Rough figures, taken from calculations and perturbed at random

Q: What does approximate HSE06 hybrid DFT give for Mg on Hf's site next to N on O's site in HfO2 in Pca21 (remark: the host may rearrange around Mg_Hf–N_O(+5); Mg_Hf–N_O(+5) may not be converged)?
A: The transition level ε(5+/3+) measured from the VBM is 0.58 eV.